These calculated values have been blurred a little, so none is exact.

[approximate HSE06] The binding energy of the complex (neutral pair from neutral constituents, energy released on pairing) for the (Si_Ga + Vac_As) complex in zinc-blende gallium arsenide (F4̄3m) (remark: Si_Ga–v_As can rearrange into a lower defect; v_As can rearrange into a lower defect) is about 1.08 eV.
Modelling the (Vac_Sb + Hᵢ) complex in zinc-blende gallium antimonide (remark: v_Sb–H_i can rearrange into a lower defect) with approximate HSE06, one finds that the metastable donor level (0/+) below E_c is about 0.6 eV.
The approximate r2SCAN with hybrid band edges electron tunneling barrier for amorphous Ti0.6La0.4O1.1N0.47 on GaN (remark: a learned potential made the glass; this method failed a lab check: barrier for electrons) is 0.9 eV.
What does approximate r²SCAN give for the upper bound to the energy barrier for 2D migration in the (1 0 0) plane of Moᵢ migration in θ-alumina (q = +2, unpaired electrons: 2)? 1.9 eV.
For ML MoSi₂N₄ on an Al (110) electrode (remark: this method failed a lab check: a barrier's change between two contacts, against spectra), we find the approximate r2SCAN+rVV10 with HSE06 band edges n-type barrier height to be about 0.5 eV.
Next is interfacial Li_i in Si₀.₅Ge₀.₅/Si(111) (1.95×10¹⁴ cm⁻²) (remark: the alloy is an ordered stand-in), where approximate HSE06 puts the energy change on moving the impurity from bulk silicon to the interface at -0.06 eV.
Evaluating the electron tunneling barrier for an a-Ti₀.₆Hf₀.₄O₂/4H-SiC stack (remark: a learned potential made the glass; this method failed a lab check: barrier for electrons) with approximate r2SCAN with hybrid band edges gives about -0.1 eV.
For Cd_Al, Cd_Ga or Cd_In at the In₀.₅Al₀.₅As/In₀.₅Ga₀.₅As(001) interface (0.72×10¹⁴ cm⁻²), the segregation energy from bulk In₀.₅Ga₀.₅As at the approximate r²SCAN level of theory is about 0.1 eV.
The ΔSBH for electrons for the In_Si defect coordinated to 1 Zr and 4 Si at site 4 in plane 2 of Si/a-Zr₀.₅₀Si₀.₅₀ junction sample 3, according to approximate r2SCAN (VASP, relaxed, spin orbit: False), is 0.11 eV.
If approximate HSE06 + SOC is used for the In₀.₆₈₇₅Al₀.₂₅Ga₀.₀₆₂₅As₀.₅₆₂₅P₀.₄₃₇₅/In₀.₅Ga₀.₅As₀.₈₁₂₅P₀.₁₈₇₅ interface, pseudomorphic on InP(001), the resulting CBO (In₀.₅Ga₀.₅As₀.₈₁₂₅P₀.₁₈₇₅ − In₀.₆₈₇₅Al₀.₂₅Ga₀.₀₆₂₅As₀.₅₆₂₅P₀.₄₃₇₅) is about 0.00 eV.
